Surrogate-model predictions

1. HfO2 [P21/c], Pd on interstitial sites [0], monoclinic: estimated r2SCAN migration barrier 2.34 eV